## MgGe(AlO3)2 (R-3)
ML-r2SCAN results
hole polaron binding: 447 meV

## BiTlAs2 (P2/c)
ML-r2SCAN results
hole polaron binding: 5.5 meV

## Ca3TeS2 (P-3m1)
ML-r2SCAN results
hole polaron binding: 67 meV

## ScMgLaS4 (Imma)
ML-r2SCAN+rVV10 and r2SCAN results
hole polaron binding: 90 meV

## Hf2Sr2Mg3As6 (C2/c)
ML-r2SCAN results
hole polaron binding: 21.0 meV

## FeMgSN (Pca21)
ML-r2SCAN results
hole polaron binding: 61 meV

## CaSb2O4 (Pbcm)
ML-r2SCAN results
hole polaron binding: 198 meV

## V2ZnGaNO6 (P21)
ML-r2SCAN results
hole polaron binding: 255 meV

## AlZnPS (Pmn21)
ML-r2SCAN results
hole polaron binding: 33 meV

## In2GeSe (I-42d)
ML-r2SCAN results
hole polaron binding: 6.9 meV

## HgZnTe2 (Pmn21)
ML-r2SCAN+rVV10 and r2SCAN results
hole polaron binding: 8.7 meV

## ZnAl2S2Se2 (P1)
ML-r2SCAN+rVV10 and r2SCAN results
hole polaron binding: 57 meV